| formula | symmetry | theory | reflectance (450 nm) [%] |
|---|---|---|---|
| Ta6CTe | P-31c | ML-DFT-r2SCAN | 51.0 |
| La2RhAu3Zn4 | P-4m2 | ML-DFT-r2SCAN | 54.1 |